Estimates for ideal, clean interfaces

P63/mmc V2GaC(0001) on P21/m ZrS3(001)
functional: surrogate r²SCAN+rVV10
remark: this method failed a lab check: work of separation
work of separation: 3.54 J/m²

CaZnF$_4$(001) on top of rhombohedral Ga$_2$O$_3$(01$\bar{1}$2)
functional: surrogate r²SCAN+rVV10
work of separation: 1.88 J/m²

cubic La(100) on top of LaNi$_2$(100)
functional: surrogate r²SCAN+rVV10
work of separation: 2.56 J/m²

LiTl(110) on top of Cs$_2$ZrCl$_6$(110)
functional: surrogate r²SCAN+rVV10
remark: this method failed a lab check: work of separation
work of separation: 0.27 J/m²

HfSi(110) on top of TaSi$_2$(10$\bar{1}$0)
functional: surrogate r²SCAN+rVV10
work of separation: 3.52 J/m²

rhombohedral BaSnF6 (11-20) with a bcc Nb (111) overlayer
functional: surrogate r²SCAN+rVV10
remark: this method failed a lab check: work of separation
work of separation: 2.49 J/m²

MoP(10$\bar{1}$1) on top of TiAl(101)
functional: surrogate r²SCAN+rVV10
work of separation: 3.93 J/m²

BaNb$_4$O$_6$(001) on top of Cu(111)
functional: surrogate r²SCAN+rVV10
work of separation: 1.49 J/m²

Ti$_5$Se$_4$(110) on top of BeAl$_2$O$_4$(100)
functional: surrogate r²SCAN+rVV10
remark: this method failed a lab check: work of separation
work of separation: 0.96 J/m²

PtSn$_2$(111) on top of PtSi(101)
functional: surrogate r²SCAN+rVV10
work of separation: 1.77 J/m²

InP(100) on top of AgIn$_5$Se$_8$(001)
functional: surrogate r²SCAN+rVV10
work of separation: 1 J/m²

LuMg(111) on top of TiAl$_3$(001)
functional: surrogate r²SCAN+rVV10
work of separation: 2.42 J/m²

Nb$_3$Sn(110) on top of La$_2$BiO$_2$(101)
functional: surrogate r²SCAN+rVV10
work of separation: 2.42 J/m²

hexagonal La(0001) on top of Fe(100)
functional: surrogate r²SCAN+rVV10
work of separation: 2.91 J/m²

BaMg$_2$Sb$_2$(0001) on top of Cr$_2$O$_3$(0001)
functional: surrogate r²SCAN+rVV10
work of separation: 2.58 J/m²

Fm-3m Rh(111) on R-3 MnTiO3(0001)
functional: surrogate r²SCAN+rVV10
remark: this method failed a lab check: work of separation
work of separation: 1.37 J/m²